Estimated by a model fitted to DFT

ML-estimated r2SCAN+rVV10 run on film of TiN(100) on BaMoO₃(100) finished: interface separation energy = 1.9 J/m^2
ML-estimated r2SCAN+rVV10 run on P63/mmc WS2(0001) on P4/nmm CaHBr(001) finished: interface separation energy = 0.2 J/m^2
ML-estimated r2SCAN+rVV10 run on film of Li(100) on RbYS₂(0001) (remark: this method failed a lab check: work of separation) finished: interface separation energy = 0.1 J/m^2
ML-estimated r2SCAN+rVV10 run on film of Cr(111) on ErMg(111) finished: interface separation energy = 2.9 J/m^2